Output of a DFT surrogate (not calculations)

Formula, Space group, Method, Heat of formation [eV atom⁻¹]
Ta3SiB4, P-6m2, ML-r²SCAN, -0.65
Cd5Ga2As6, Pbam, ML-r²SCAN, -0.20